Surrogate-model predictions

Task: estimate the ML-r2SCAN+rVV10 result for Bi(01-12)/PtSn2(110).
Answer: work of separation 0.93 J m-2

Q: What does ML-r2SCAN+rVV10 give for TbZn(100)/hexagonal Co(10-11)?
A: The work of separation is 3.73 J m-2.